Predictions of a model fitted to DFT for possibly hypothetical materials (not first-principles results)

- Hf₂Ag₄B₂Mo₄O₂₁ (P1̄, #2): ML-HSE06 electronic permittivity 4.0
- Pb₂GeS₄ (Fddd, #70): ML-r²SCAN electronic permittivity by r2SCAN 7.6
- Nd₃AsSe₃ (I4₁32, #214): ML-r²SCAN electronic permittivity by r2SCAN 9
- strontium scandium aluminum oxide (Sr₆Sc₂Al₄O₁₅) (P2/c, #13): ML-r²SCAN electronic permittivity by r2SCAN 3.4
- Cr₂TiNaRbSe₆ (I4/m, #87): ML-r²SCAN electronic permittivity by r2SCAN 10
- Ge₃WO₆ (P4̄3n, #218): ML-r²SCAN electronic permittivity by r2SCAN 4.1
- Cd8ZrTi7O24 (R3): ML-r2SCANh electronic permittivity 5.1
- ordered Sc₀.₂₅Ga₀.₇₅N (Aea2, #41): ML-r²SCAN electronic permittivity by r2SCAN 5.8
- C16H12Cl2CoO8 (P-1): ML-HSE06 electronic permittivity 2.9
- calcium zirconium iridium oxide (Ca₂ZrIr₂O₇) (Pm, #6): ML-r²SCAN electronic permittivity by r2SCAN 6.8
- ordered NaTa₁.₂Nb₁.₈O₅F₆ (C2/m, #12): ML-r2SCANh electronic permittivity 3.0
- stannous selenide (SnSe) (Cmc2₁, #36): ML-r2SCAN and r2SCAN+rVV10 electronic permittivity 15
- manganese palladium oxide (MnPd₂O₆) (P3̄1m, #162): ML-HSE06 electronic permittivity 7.8
- Y₃Si₂BiW₂O₁₆ (Fd3̄m, #227): ML-HSE06 electronic permittivity 4.5
- AlS₂H (Cmc2₁, #36): ML-HSE06 electronic permittivity 4.5
- magnesium gallium carbide (MgGa₂C₂) (P6₃mc, #186): ML-r²SCAN electronic permittivity by r2SCAN 8
- strontium bismuth oxide (SrBi₂O₆) (P3̄1m, #162): ML-r²SCAN electronic permittivity 4.1
- Mg₃GeO₅ (Pmma, #51): ML-HSE06 electronic permittivity 2.9
- Sr₄ON₂ (P1̄, #2): ML-HSE06 electronic permittivity 5.1
- Cu₄Cr₂NpSr₂Ge₂S₁₃ (P1̄, #2): ML-r²SCAN electronic permittivity by r2SCAN 8
- Ce₃Sc₃Cl₂O₂F₂₀ (P1̄, #2): ML-r²SCAN electronic permittivity by r2SCAN 3.0
- Ca2Ga4SeS7 (P-1): ML-HSE06 electronic permittivity 5.0
- SiBiS₅P (P1̄, #2): ML-HSE06 electronic permittivity 5.9
- Bi₈Ag₇NaRb₈Cl₄₀ (C2, #5): ML-r²SCAN electronic permittivity by r2SCAN 3.5
- thallium potassium iodide (TlKI₂) (I4/mcm, #140): ML-r²SCAN electronic permittivity by r2SCAN 4.3
- potassium uranium sulfide (KUS₃) (Pnma, #62): ML-PBEsol+U, on the structure from r2SCAN electronic permittivity 8
- Hg₂SnZnGeSe₇ (P2₁/c, #14): ML-r²SCAN electronic permittivity 7.9
- C₁₂H₁₆CoIr₂O₈ (Imm2, #44): ML-r2SCAN+rVV10 and HSE06 electronic permittivity 2.9
- Sr₂V₂O₇·2H₂O (P1̄, #2): ML-r²SCAN electronic permittivity 3.2
- iron tantalum oxide (Fe₄Ta₂O₉) (C2, #5): ML-r2SCAN+U+rVV10 and HSE06 electronic permittivity 4.5
- Sr2LuTaO6 (P21/c): ML-r²SCAN electronic permittivity 4.1
- barium mercury oxide (BaHgO₂) (R3̄m, #166): ML-r2SCAN0 electronic permittivity 3.1